Machine-learning estimates for known or invented materials (not simulated directly)

ML-r2SCAN+rVV10 run on P63/mmc Ti (0001) grown on P63mc CdSe (0001)A (remark: this method failed a lab check) finished: work per unit area to separate the interface into two free surfaces = 2.44 J/m^2
ML-DFT-HSE06 run on Au2TeC3 [#14] finished: electronic part of the relative permittivity (εel) = 7.12
ML-DFT-r2SCAN run on Y2Zr6Zn4Cu3 [#5] finished: plasma energy = 1.97 eV
ML-DFT-r2SCAN run on a-Ge40As23Se37 (remark: a learned potential made the glass) finished: static relative permittivity = 17.7
ML-r2SCAN+rVV10 run on Y3SnSi [#140] finished: shear modulus = 43.2 GPa
ML-DFT-r2SCAN run on W4Y3 (3-2-12) surface [#148] finished: vacuum work function = 3.17 eV
ML-DFT-r2SCAN run on Ca2In10GeP2Pd8 [Pm] finished: bulk modulus B0 = 89 GPa
ML-r2SCAN on a learned potential's paths run on PbGd2F8 [#12], F diffusion via vacancies, ion charge: 1, path: the easiest finished: migration barrier = 0.11 eV
ML-DFT-r2SCAN run on SrCa3Si10O6N12 [Amm2] finished: electron effective mass m* = 0.65 m_e
ML-r2SCAN+rVV10 run on Fm-3m KI(100) on Pm-3m CuAu3(110) (remark: this method failed a lab check) finished: work per unit area to separate the interface into two free surfaces = 0.72 J/m^2
ML-r2SCAN with HSE06 band edges run on HfMgSn2C2N6 [#166], Vac_N (remark: further charges may be stable) finished: transition level ε(0/+1) measured from the VBM = 2.05 eV
ML-DFT-r2SCAN run on Ca2Ir2In3Zn [P312] finished: plasma energy = 4.05 eV